crystal  symmetry  case  method  remark  result
AlBaCsF$_6$  R3m  -  ML-r2SCAN meta-GGA  -  average electron effective mass 0.49 m0
palladium (Pd)  -  dilute solid solution of iridium  ML-r2SCAN meta-GGA  -  heat of solution ΔH$_{sol}$ from the pure element 0.46 eV
1L PtTe$_2$ on a Nb(100) electrode  -  -  ML-r2SCAN+rVV10 with HSE06 band edges  this method failed a lab check  n-type barrier height 1.26 eV
amorphous Te$_{38}$S$_{27}$As$_{18}$Sb$_{17}$  -  -  ML-r2SCAN meta-GGA  a learned potential made the glass  total dielectric constant (electronic + ionic) 25.6
1L PtTe$_2$ on a Cd(10$\bar{1}$0) electrode  -  -  ML-r2SCAN+rVV10 with HSE06 band edges  this method failed a lab check  n-type barrier height 0.66 eV
CoGa$_5$Gd  P4/mmm  -  ML-r2SCAN meta-GGA  -  K$_0$ 95 GPa
Im$\bar{3}$m Ta(100) on top of Cmcm SrSn(010)  -  -  ML-r2SCAN+rVV10  this method failed a lab check  work of separation W$_{sep}$ 1.48 J/m2
VNi8PdO19  R3m  neutral O vacancy, O-rich  ML-r2SCAN+U  -  formation enthalpy 0.53 eV
1L GeS on an In(101) electrode  -  -  ML-r2SCAN+rVV10  -  ideal work of separation (unrelaxed) 0.49 J/m2
amorphous SiO$_2$–BaO–P$_2$O$_5$ (51.4 mol% SiO$_2$, 39.3 mol% BaO, 9.3 mol% P$_2$O$_5$)  -  -  ML-r2SCAN+rVV10  a learned potential made the glass  E$_{form}$ -3.04 eV per atom
Ba4Sc2Ga2WS12  P-42c  -  ML-r2SCAN+rVV10  -  hole effective mass 5.4 m0
rubidium calcium tribromide (RbCaBr$_3$)  Pnma  (001) facet, from the bulk band edges  ML-r2SCAN+rVV10  -  ionization potential (IP) 7.31 eV
Ir$_2$Mg$_6$Sc$_2$Y$_7$Zn$_2$  P2/m  -  ML-r2SCAN meta-GGA  -  formation enthalpy -0.36 eV per atom
amorphous Ga$_2$O$_3$-BaO (molar ratio 83.5:16.5)  -  -  ML-r2SCAN meta-GGA  a learned potential made the glass  total dielectric constant (electronic + ionic) 11.2
CuKO  I4/mmm  (110) facet  ML-r2SCAN+U  -  ionization potential (IP) 2.98 eV
amorphous Te$_{63}$Hf$_{22}$Sn$_9$Si$_6$  -  -  ML-r2SCAN+rVV10  a learned potential made the glass  density 6.67 g/cm^3
Co$_2$NiSi$_2$  Pmma  -  ML-r2SCAN, from the Fermi surface  -  mean intraband plasma frequency 4.13 eV
AsS$_2$Sb$_2$  C2/m  N replacing S  ML-HSE06 hybrid DFT  further charges may be stable  E(+1/0) - E$_{VBM}$ 0.01 eV
F-43m CdS(110) on Fddd BaAu2P4(001)  -  -  ML-r2SCAN+rVV10 with HSE06 band edges  -  valence-band offset (CdS minus BaAu$_2$P$_4$) -1.34 eV
LiS$_3$SrY  Pnma  H interstitial defect  an ML model of the study of a defect (r2SCAN, against HSE06's band edges)  further charges may be stable  defect formation energy for a midgap Fermi level, minimized over the allowed atomic chemical potentials 1.19 eV
I4$_1$md TaAs(001) on top of P4$_2$/mnm MgSb$_2$O$_6$(100)  -  -  ML-r2SCAN+rVV10  this method failed a lab check  work of separation W$_{sep}$ 4.52 J/m2
Na(110) on GeO2(0001) (quartz structure)  -  -  ML-r2SCAN+rVV10 with HSE06 band edges  -  n-type barrier height 0.14 eV
CaHfN$_2$  Pbca  T/K = 300  ML-r2SCAN meta-GGA  -  isotopically pure lattice thermal conductivity 5.1 W/mK
Sn/Si$_{0.34375}$Ge$_{0.65625}$ heterojunction grown on Si$_{0.25}$Ge$_{0.75}$(001)  -  -  ML-HSE06 + spin-orbit coupling  this method failed a lab check  conduction-band offset (Si$_{0.34375}$Ge$_{0.65625}$ minus Sn) -0.07 eV
CuGa$_2$S$_2$Sc$_2$  P$\bar{3}$m1  (0001) facet  ML-r2SCAN meta-GGA  -  workfunction 4.67 eV
Zn(0001) on ZnF2(110) (rutile structure)  -  -  ML-r2SCAN+rVV10 with HSE06 band edges  -  n-type barrier height 0.63 eV
amorphous Zn28Zr20S52  -  -  ML-r2SCAN+rVV10  a learned potential made the glass  density 4.42 g/cm^3
P4/nmm TaMoN(001) deposited on I$\bar{4}$2d CdSnAs$_2$(100)  -  -  ML-r2SCAN+rVV10 with HSE06 band edges  this method failed a lab check  n-type barrier height -0.15 eV
Ca$_2$Ge$_2$Li$_2$O$_6$Zn  R$\bar{3}$m  -  ML-r2SCAN meta-GGA  -  K$_0$ 79 GPa
zinc carbodiimide (ZnCN$_2$)  R$\bar{3}$m  C_N–N_C double antisite, charge: 0  ML-r2SCAN meta-GGA  -  antisite pair formation energy (nearby sites) 2.41 eV
MgMnGe  P4/nmm  -  ML-r2SCAN meta-GGA  -  orientation-averaged linear expansion coefficient α(300 K) 16.2 ×10⁻⁶ K⁻¹
Al$_2$BaGe$_2$  I4/mmm  (105) facet  ML-r2SCAN meta-GGA  -  surface energy 0.61 J/m2